# A fitted model's guesses for materials that may not exist

We ran ML-r2SCAN+rVV10 on amorphous Ta₀.₆₇Al₀.₃₃O₁.₁₀₈N₀.₇₀₈ (remark: a learned potential made the glass) and found that its ΔE_f is -2.33 eV/atom.
We ran ML-r2SCAN+rVV10 on amorphous Te₉₂Si₈ (2.062 g/cm3) (remark: a learned potential made the glass) and found that its ΔE_f is 0.17 eV/atom.
When amorphous Ge₃₁Sb₆Se₆₃ is calculated with ML-r2SCAN+rVV10 (remark: a learned potential made the glass), the ΔE_f is -0.19 eV/atom.
We ran ML-r2SCAN+rVV10 on amorphous 25La₂O₃–41.2ZrO₂–27.5TiO₂–6.2SrO (mol%) (remark: a learned potential made the glass) and found that its ΔE_f is -3.65 eV/atom.
We ran ML-r2SCAN+rVV10 on amorphous Si₃₁Ge₆₉ (remark: a learned potential made the glass) and found that its ΔE_f is 0.19 eV/atom.
When amorphous Al72Lu13Ba8Mg7 oxide is calculated with ML-r2SCAN+rVV10 (remark: a learned potential made the glass), the ΔE_f is -3.29 eV/atom.
We ran ML-r2SCAN+rVV10 on amorphous 41.4Al₂O₃–23.4B₂O₃–15.3Ga₂O₃–19.8ZrO₂ (mol%) (remark: a learned potential made the glass) and found that its ΔE_f is -2.88 eV/atom.
We ran ML-r2SCAN+rVV10 on amorphous As28Se36Ta36 (remark: a learned potential made the glass) and found that its ΔE_f is -0.53 eV/atom.
We ran ML-r2SCAN+rVV10 on amorphous 34.2Y₂O₃–45.6SiO₂–20.1PbO (mol%) (remark: a learned potential made the glass) and found that its ΔE_f is -3.30 eV/atom.
We ran ML-r2SCAN+rVV10 on amorphous Hf₀.₇₅Nb₀.₁₆Mg₀.₀₉O₀.₇₉₆N₀.₇₉₆ (remark: a learned potential made the glass) and found that its ΔE_f is -2.55 eV/atom.
When amorphous Ge₃₇Sb₄₆Ta₁₇ is calculated with ML-r2SCAN+rVV10 (remark: a learned potential made the glass), the ΔE_f is 0.13 eV/atom.
We ran ML-r2SCAN+rVV10 on amorphous 80.2GeO₂–13.8Ga₂O₃–6In₂O₃ (mol%) (remark: a learned potential made the glass) and found that its ΔE_f is -1.76 eV/atom.
We ran ML-r2SCAN+rVV10 on amorphous Si₀.₅₄Ti₀.₄₁B₀.₀₅O₁.₀₀₈N₀.₆₄₅ (remark: a learned potential made the glass) and found that its ΔE_f is -2.28 eV/atom.
We ran ML-r2SCAN+rVV10 on amorphous Al₀.₅₃Hf₀.₄₇O₀.₉₇₉N₀.₅₀₄ (remark: a learned potential made the glass) and found that its ΔE_f is -2.75 eV/atom.
When amorphous In63Mo32W5 oxide is calculated with ML-r2SCAN+rVV10 (remark: a learned potential made the glass), the ΔE_f is -2.02 eV/atom.
We ran ML-r2SCAN+rVV10 on amorphous 61.1ZnO–22.9Ga₂O₃–16In₂O₃ (mol%) (remark: a learned potential made the glass) and found that its ΔE_f is -1.76 eV/atom.
We ran ML-r2SCAN+rVV10 on amorphous 46.5SnO₂–45.4SiO₂–8.1Ga₂O₃ (mol%) (remark: a learned potential made the glass) and found that its ΔE_f is -2.24 eV/atom.
We ran ML-r2SCAN+rVV10 on amorphous 89.7ZnO–4.9In₂O₃–3.2Ta₂O₅–2.2SnO₂ (mol%) (remark: a learned potential made the glass) and found that its ΔE_f is -1.73 eV/atom.
When amorphous Ge₉As₅Se₄₂S₄₄ is calculated with ML-r2SCAN+rVV10 (remark: a learned potential made the glass), the ΔE_f is -0.01 eV/atom.
We ran ML-r2SCAN+rVV10 on amorphous K₂₂As₂₈Se₅₀ (remark: a learned potential made the glass) and found that its ΔE_f is -0.37 eV/atom.
When amorphous Si₄₅Ni₅₅ is calculated with ML-DFT (r2SCAN) (remark: a learned potential made the glass), the ΔE_f is -0.32 eV/atom.
When amorphous Fe₄₉B₃₀Nb₂₁ is calculated with ML-DFT (r2SCAN) (remark: a learned potential made the glass), the ΔE_f is -0.07 eV/atom.
We ran ML-r2SCAN+rVV10 on amorphous 34.2Ta₂O₅–52.3HfO₂–13.4SiO₂ (mol%) (remark: a learned potential made the glass) and found that its ΔE_f is -3.26 eV/atom.
We ran ML-r2SCAN+rVV10 on amorphous Nb72Ni28 oxide (remark: a learned potential made the glass) and found that its ΔE_f is -2.66 eV/atom.